ML-GGA-PBEsol gives InZrN (P4/nmm) a modulus of rigidity (G) of 42.4 GPa.
ML-r²SCAN gives X1-Y2SiO5 a modulus of rigidity (G) of 62 GPa.